Output of a DFT surrogate for materials that may not exist

[ML-r2SCAN meta-GGA] SrMg2Zn2 (Cmmm), (010)-oriented surface: electron work function = 2.8 eV
[ML-HSE06 hybrid DFT] MnAlCr4S8 (F-43m): estimated band-gap energy = 0.0 eV